# Values estimated by a neural network for possibly hypothetical materials

[ML-r²SCAN+rVV10] non-crystalline Ge–Te–Se (41 at.% Ge, 40 at.% Te and 19 at.% Se) (remark: a learned potential made the glass): elastic modulus = 24 GPa